README: all listed values are machine-learned estimates of what the stated method would give and should not be cited as calculations or measurements. Some random noise has been added.

With the ML-estimated r2SCAN functional, the segregation energy per atom (most stable interface position minus a position inside the semiconductor) for the Pt/Si(001) heterointerface hosting an extra Al atom between lattice sites (remark: an idealized interface) works out to about -4.3 eV.
The ML-estimated r2SCAN value of the bulk-to-interface transfer energy (dopant energy at the best interface site minus that in the semiconductor) for the Sr5Ge3/Si(110) interface with an extra F atom between lattice sites (remark: an idealized interface) is -4.09 eV.
[ML-estimated r2SCAN] The interface segregation energy for a substitutional C atom at the buried interface of RhGe (MnP type)-covered SiGe(110) (remark: an idealized interface) is -0.7 eV.
The ML-estimated r2SCAN prediction for the segregation energy of the CaGe/Ge(001) heterointerface hosting the N interstitial (remark: an idealized interface) is -2.94 eV.
With ML-estimated r2SCAN, the best-site segregation energy (interface minus semiconductor interior) for a single Sn atom replacing Si located at the Si(111)/TiNi2Ga boundary (remark: an idealized interface) is -0.3 eV.
The predicted segregation energy for a single Cu interstitial at the interface that SiGe(110) forms with TiCu2Al (remark: an idealized interface), using ML-estimated r2SCAN, is -2.30 eV.
Estimated segregation energy per atom (most stable interface position minus a position inside the semiconductor) for Mg at a site normally held by Si located at the Si(001)/NbB (relaxed from COD 1511254) boundary (remark: an idealized interface) (ML-estimated r2SCAN): about -3.0 eV.
